Surrogate-model predictions for possibly hypothetical materials (not simulated directly):

According to ML-r²SCAN+rVV10 with HSE06 band edges, Hg on Sr's site in Sr5Hg9Pb2S16 [Pmm2] (in the growth that favours it most) (remark: further charges may be stable) has an E_form (EF at midgap) of 0.37 eV.

According to ML-r²SCAN with HSE06 band edges, interstitial Cu in BaZrWN4 [P21/m] (in the growth that favours it most) (remark: further charges may be stable) has an E_form (EF at midgap) of 0.96 eV.

According to ML-r²SCAN with HSE06 band edges, interstitial H in tetragonal LaNbO4 (at the chemical potential limit most favorable to the defect) (remark: further charges may be stable) has an E_form (EF at midgap) of 0.93 eV.

According to an ML model of the study of a defect (r²SCAN+rVV10, against HSE06's band edges), interstitial Zn in monoclinic Cu2SiSe3 [P21/c] (remark: further charges may be stable) has a formation energy of the defect with the Fermi level at mid-gap, under growth conditions that favour it of 2.56 eV.

According to ML-r²SCAN with HSE06 band edges, a Na antisite on the Se site in orthorhombic Na2CoSe2 [Ibam] (at the chemical potential limit most favorable to the defect) (remark: further charges may be stable) has an E_form (EF at midgap) of 2.40 eV.

According to ML-r²SCAN with HSE06 band edges, a native Co interstitial in orthorhombic Co2O3 [Pmna] (at the chemical potential limit most favorable to the defect) (remark: further charges may be stable) has an E_form (EF at midgap) of 4.95 eV.

According to ML-r²SCAN with HSE06 band edges, Sc-site Mn in rhombohedral CaSc2TiO6 [R3] (at the chemical potential limit most favorable to the defect) (remark: further charges may be stable) has an E_form (EF at midgap) of -0.02 eV.

At the ML-r²SCAN with HSE06 band edges level, Zn-site Li in trirutile ZnTa2O6 (at the chemical potential limit most favorable to the defect) (remark: further charges may be stable) shows an E_form (EF at midgap) of 0.05 eV.

At the ML-r²SCAN with HSE06 band edges level, In on Ca's site in Ca2Al2O5 [Fmmm] (in the growth that favours it most) (remark: further charges may be stable) shows an E_form (EF at midgap) of 0.76 eV.

According to ML-r²SCAN+rVV10 with HSE06 band edges, an Al antisite on the Ag site in orthorhombic AlGa2AgTeSe6 [Fmmm] (at the chemical potential limit most favorable to the defect) (remark: further charges may be stable) has an E_form (EF at midgap) of 1.20 eV.

At the ML-r²SCAN with HSE06 band edges level, interstitial Li in Sr(SCN)2 [C2/c] (in the growth that favours it most) (remark: further charges may be stable) shows an E_form (EF at midgap) of 0.92 eV.

According to ML-r²SCAN+rVV10 with HSE06 band edges, a Cu antisite on the K site in orthorhombic KCu2NbSe4 [Ama2] (at the chemical potential limit most favorable to the defect) (remark: further charges may be stable) has an E_form (EF at midgap) of 1.07 eV.

According to ML-r²SCAN with HSE06 band edges, an O vacancy in monoclinic H15C10NO5 [C2/c] (at the chemical potential limit most favorable to the defect) (remark: further charges may be stable) has an E_form (EF at midgap) of 1.44 eV.

According to ML-r²SCAN with HSE06 band edges, Hf on Ta's site in MgTaVO6 [P42nm] (in the growth that favours it most) (remark: further charges may be stable) has an E_form (EF at midgap) of 0.78 eV.

According to ML-r²SCAN+rVV10 with HSE06 band edges, Se-site N in monoclinic AgGaSeS [Cc] (at the chemical potential limit most favorable to the defect) (remark: further charges may be stable) has an E_form (EF at midgap) of 2.52 eV.

At the ML-r²SCAN+rVV10 with HSE06 band edges level, a Se antisite on the Li site in orthorhombic LiSbSe2 [Pnma] (at the chemical potential limit most favorable to the defect) (remark: further charges may be stable) shows an E_form (EF at midgap) of 1.04 eV.